Y3Si5/4H-SiC(0001) / ML-r²SCAN with HSE06 band edges (remark: this method failed a lab check) / Schottky barrier to the conduction band 1.09 eV
ZrCr2/InAs(001) / ML-r²SCAN with HSE06 band edges (remark: this method failed a lab check) / Schottky barrier to the conduction band -0.39 eV